At the ML-r²SCAN level, Hf4AlC2Bi (P-6m2) shows a shear modulus G of 90 GPa.

At the ML-r²SCAN level, BaNiGa$_{2}$ (Cmcm, no. 63) shows a B$_{0}$ of 54 GPa.

According to ML-r2SCAN+rVV10, iron dissolved at low concentration in elemental antimony (R$\bar{3}$m, no. 166) has a dissolution energy from the elemental solute of 1.7 eV.

At the ML-r²SCAN level, gold dissolved at low concentration in aluminium (P6$_{3}$/mmc, no. 194) shows a dissolution energy from the elemental solute of -0.4 eV.

According to ML-r²SCAN, Ta$_{7}$Cr$_{14}$Ge$_{3}$ (P$\bar{3}$1m, no. 162) has an electrical resistivity at 300 K of 61 uOhm cm.

According to ML-r²SCAN, VFeZn$_{14}$ (P4/mmm, no. 123) has a free-carrier plasma frequency of 3.8 eV.

At the ML-r2SCAN+rVV10 with HSE06 band edges level, F-43m CuCl(110) on I41/a ZrGeO4(001) shows a valence band discontinuity ΔE$_{v}$ (positive if higher in CuCl) of 3.4 eV.

At the ML-r²SCAN level, Ti2V2InO4 (P3m1) shows a ΔH$_{f}$ of -2.2 eV per atom.

At the ML-r²SCAN level, glassy Ge$_{10.6}$Si$_{7.8}$Ta$_{7.5}$Nb$_{5.3}$O$_{68.8}$ (remark: a learned potential made the glass) shows a static relative permittivity ε$_{r}$ of 9.

According to ML-r2SCAN+rVV10 with HSE06 band edges, Fm-3m PbTe(100) on I23 Bi12GeO20(100) has a valence band discontinuity ΔE$_{v}$ (positive if higher in PbTe) of 2.2 eV.

At the ML-r²SCAN level, Ba$_{4}$In$_{3}$Ga (Pmm2, no. 25) shows a ΔH$_{f}$ of -0.5 eV per atom.

According to ML-r2SCAN+rVV10, hexagonal Ba$_{4}$Ta$_{2}$O$_{9}$(0001)/cubic BAs(111)A, fit 2 (remark: this method failed a lab check) has a work of separation of 0.4 J/m2.